Surrogate-model predictions

formula  functional  remark  work of separation [J/m²]
P63/mmc NiSb(10-11) on Fm-3m KBr(110)  ML-r²SCAN+rVV10  this method failed a lab check: work of separation  0.63
tetragonal YSi$_{2}$(001) deposited on tetragonal BaWO$_{4}$(001)  ML-r²SCAN+rVV10  this method failed a lab check: work of separation  0.63
cubic TmAu(111) deposited on rhombohedral KErTe$_{2}$(10$\bar{1}$4)  ML-r²SCAN+rVV10  this method failed a lab check: work of separation  1.28
bcc Ta(111) deposited on orthorhombic BaI$_{2}$(001)  ML-r²SCAN+rVV10  this method failed a lab check: work of separation  0.89
CoAl(110) on an anti-CdI2-structured Ta$_{2}$C(0001) substrate  ML-r²SCAN+rVV10  this method has passed no lab check, and failed one on pairs that react  5.08
Fm-3m LaH2(111) on Fm-3m PtIn2(111)  ML-r²SCAN+rVV10  -  1.33
Pbcn V2C(010) on Pbcn Mo2C(010)  ML-r²SCAN+rVV10  -  7.38
Ir(111) on a C(001) (diamond type) substrate  ML-r²SCAN+rVV10  this method failed its lab check  3.72
fcc Al(100) deposited on trigonal SrZn$_{2}$P$_{2}$(0001)  ML-r²SCAN+rVV10  this method failed a lab check: work of separation  0.98
orthorhombic Cr$_{3}$C$_{2}$(101) deposited on tetragonal ZnCN$_{2}$(110)  ML-r²SCAN+rVV10  this method failed a lab check: work of separation  1.29
hexagonal V$_{2}$AlC(0001) deposited on cubic TiRu(110)  ML-r²SCAN+rVV10  -  5.54
Pm-3m NdZn(110) on R-3m RbSmO2(10-14)  ML-r²SCAN+rVV10  this method failed a lab check: work of separation  1.2
hexagonal WSe$_{2}$(0001) deposited on tetragonal BiOCl(001)  ML-r²SCAN+rVV10  -  0.28
orthorhombic FeB(210) deposited on tetragonal V$_{3}$B$_{2}$(110)  ML-r²SCAN+rVV10  -  4.76
half-Heusler VFeSb(110) deposited on rhombohedral NaTmS$_{2}$(10$\bar{1}$4)  ML-r²SCAN+rVV10  -  1.14
Fm-3m Ca(110) on I-4 Ni3P(110)  ML-r²SCAN+rVV10  -  2.31